Machine-learning estimates, not calculations

We ran ML-HSE06 on a nearest-neighbor pair of a carbon interstitial and aluminum at a gallium site in zinc-blende GaAs (F-43m) and found that its binding energy of the -1 complex is 0.3 eV. When the N_O-Sn_Ge complex in quartz-type GeO2 is calculated with surrogate HSE06, the binding energy in the neutral charge state is 0.06 eV.